Estimated by a model fitted to DFT

* Mg(0001) on top of Sb₂O₃(100) (valentinite structure): ML-estimated r²SCAN+rVV10 (remark: this method failed a lab check: a work of adhesion's change between two substrates) work of separation 0.34 J/m^2
* Fm-3m KI(110) on Pnma LaLuO3(100): ML-estimated r²SCAN+rVV10 work of separation 0.46 J/m^2
* NiAs(101̄0) (P6₃/mmc)/Mo₂C(010) (Pbcn) interface: ML-estimated r²SCAN+rVV10 work of separation 2.76 J/m^2
* TaNi₂(110) (I4/mmm)/YbHg(111) (Pm3̄m) interface: ML-estimated r²SCAN+rVV10 work of separation 2.63 J/m^2